Calculated results with some random noise added

Compound & Space group & Case & Functional & Remark & Result \\
\hline
rutile SnO2 & - & complex of a N atom occupying an O site and Sb in place of one Sn atom & approximate HSE06 & - & pair binding energy (N_O(-1) + Sb_Sn(+1) → N_O–Sb_Sn(0)) 0.57 eV \\
HfZrO4 & Pc & C atom occupying an O site next to a vacant O site, an ordered alloy & approximate HSE06 & the host may rearrange around C_O–v_O(+6); C_O–v_O(+6) may not be converged; the host may rearrange around C_O(+4) & binding energy (positive if they attract) (C_O(+4) + v_O(+2) → C_O–v_O(+6)) -0.32 eV \\
diamond cubic Si & - & single Pt atom replacing Si adjacent to interstitial H & approximate HSE06 & - & binding energy (positive if they attract) (Pt_Si(-1) + H_i(+1) → Pt_Si–H_i(0)) 1.33 eV \\
monoclinic HfO2 & - & complex of the oxygen vacancy and a vacant oxygen site & approximate HSE06 & - & binding energy (positive if they attract) (v_O(+2) + v_O(+2) → v_O–v_O(+4)) -0.97 eV \\
alpha-GaN & - & nearest-neighbor pair of sulfur at a nitrogen site and beryllium on the gallium site & approximate HSE06 & - & binding energy with the Fermi level at mid-gap 1.45 eV \\
zinc-blende GaAs & F-43m & complex of N at a site normally held by As and Se occupying one As site at nearest-neighbour separation & approximate HSE06 & - & binding energy of the +1 complex 0.08 eV \\
β-Ga2O3 & - & F on O's site next to Ge on Ga's site & approximate HSE06 & - & binding energy evaluated at mid-gap -0.86 eV \\
monoclinic ZrO2 & - & Al_Zr-Ca_Zr pair & approximate HSE06 & - & binding energy of the -3 complex 0.13 eV \\
wurtzite ZnO & P63mc & Cl in place of one O atom paired with the Zn vacancy & approximate HSE06 & - & neutral binding energy 3.58 eV \\
α-Al2O3 & - & F substituting for O next to a La atom occupying an Al site & approximate HSE06 & - & binding energy (positive if they attract) (between neutral defects) 1.19 eV \\
bulk 2H-MoS2 & - & missing S atom beside a missing Mo atom & approximate HSE06 & - & binding energy (positive if they attract) (v_Mo(-1) + v_S(-1) → v_Mo–v_S(-2)) 2.27 eV \\
4H-carborundum & - & aluminum substituting for silicon next to vanadium substituting for silicon & approximate HSE06 & - & E$_{bind}$ (> 0 is attractive) for Fermi level at the valence band maximum 0.75 eV \\
diamond-cubic Ge & Fd-3m & As_Ge-Si_Ge complex & approximate HSE06 & - & binding energy (positive if they attract) (As_Ge(+1) + Si_Ge(0) → As_Ge–Si_Ge(+1)) 0.17 eV \\
α-quartz SiO2 & - & P in place of one Si atom next to the Si vacancy & approximate HSE06 & P_Si–v_Si(+1) may not be converged & pair binding energy at total charge +1 0.63 eV \\
zircon, ZrSiO4 & - & La_Zr substitution paired with yttrium substituting for zirconium & approximate HSE06 & - & binding energy associated with La_Zr(0) + Y_Zr(-1) → La_Zr–Y_Zr(-1) -0.05 eV \\
ZB InP & - & complex of substitutional Mg on the In sublattice and Sn substituting for In & approximate HSE06 & - & complex binding energy, Mg_In(-1) + Sn_In(+1) → Mg_In–Sn_In(0) 0.12 eV \\
crystalline InGaZnO4, with Ga and Zn ordered in rows & - & nearest-neighbour pair of Sn occupying one In site and the Al-on-Zn substitution & approximate HSE06 & - & binding energy (positive if they attract) (between neutral defects) -0.62 eV \\
wurtzite AlN & - & Ge on Al's site next to interstitial N & approximate HSE06 & - & binding energy (positive if they attract) (Ge_Al(+1) + N_i(+1) → Ge_Al–N_i(+2)) -0.88 eV \\
zinc-blende CdTe & F-43m & 1NN complex of the V_Te defect with Cl on the Te sublattice & approximate HSE06 & - & binding energy (positive if they attract) (Cl_Te(+1) + v_Te(+2) → Cl_Te–v_Te(+3)) -0.68 eV \\
rock-salt MgO & - & one N atom in place of a host O atom as a nearest neighbour of a single Ga atom replacing Mg & approximate HSE06 & - & energy released by the reaction Ga_Mg(-1) + N_O(-1) → Ga_Mg–N_O(-2) -0.03 eV \\
zinc-blende AlAs & - & Si on Al's site next to interstitial H & approximate HSE06 & - & defect-pair binding energy for Si_Al(+1) + H_i(-1) → Si_Al–H_i(0) 1.21 eV \\
bixbyite Sc2O3 & - & F_O-Si_Sc complex & approximate HSE06 & - & complex binding energy with E_F at the host's own trapped hole's level 0.3 eV \\
rutile (TiO2) & - & substitutional fluorine on the oxygen sublattice beside a fluorine atom occupying an oxygen site & approximate HSE06 & sensitive to the host's soft mode & binding energy (positive if they attract) (F_O(0) + F_O(0) → F_O–F_O(0)) -0.25 eV \\
cubic Y2O3 & Ia-3 & complex of a H_i interstitial and an extra, interstitial O atom & approximate HSE06 & - & binding energy (positive if they attract) (H_i(+1) + O_i(-2) → H_i–O_i(-1)) 0.81 eV \\